amorphous Ta45Nb28Bi27 oxide | ML-r²SCAN+rVV10 (remark: a learned potential made the glass) | elastic modulus (E) 71 GPa
Tc (No. 194), Ir as a dilute alloying solute | ML-DFT-r2SCAN | ΔH_sol (elemental solute reference) -0.84 eV
cubic ZnS(100) on a cubic C(100) substrate | ML-r²SCAN+rVV10 with HSE06 band edges | hole barrier from ZnS into C -0.48 eV
W3Zr3Sn2 (R32), (10-11) surface | ML-RPBE | O adsorption energy (RPBE) -2.30 eV
Sr₄Ca₂ZrGe₄ (No. 215) | ML-DFT-HSE06 | predicted band gap 0.96 eV
MgZrO₃ (No. 148), neutral Mg vacancy defect, magnesium-rich environment | ML-DFT-r2SCAN | ΔE_f 9.67 eV
(111) SrGa₂As₂ surface (No. 14) | ML-r²SCAN+rVV10 | surface formation energy 0.71 J m⁻²
AgFeHfS₄ (No. 11) | ML-DFT-HSE06 | predicted band gap 1.41 eV
Zn₂FeTaO₆ (No. 146) | ML-DFT-HSE06 | electronic part of the relative permittivity (ε_el) 4.85
a-Ge₀.₀₄Sb₀.₆₁Te₀.₃₅ | ML-r²SCAN+rVV10 (remark: a learned potential made the glass) | ΔE_form 0.06 eV per atom
MgLa₄Ag₅ (No. 123) | ML-DFT-r2SCAN | shear modulus G 17.6 GPa
a-Si₀.₆Al₀.₂₄P₀.₁₆O₁.₉₆ | ML-r²SCAN+rVV10 (remark: a learned potential made the glass) | elastic modulus (E) 68 GPa
ThNI (No. 129), Te-on-I substitution, at the chemical potential limit most favorable to the defect | ML-r²SCAN+rVV10 with HSE06 band edges (remark: further charges may be stable) | defect formation energy E^f for a mid-gap Fermi level 0.29 eV
LuSc₃O₆ (No. 206), O vacancy defect | ML-r²SCAN with HSE06 band edges (remark: further charges may be stable) | (+/0) thermodynamic transition level above the valence band edge 4.06 eV
PtBi₂ deposited on InGaAs₂(110) | ML-r²SCAN with HSE06 band edges (remark: this method failed a lab check) | Φ_Bn 0.09 eV
Sb₂Te₃ monolayer contacted by Bi(011̄2) | ML-r²SCAN+rVV10 | energy per unit area to separate the interface into unrelaxed slabs 0.36 J m⁻²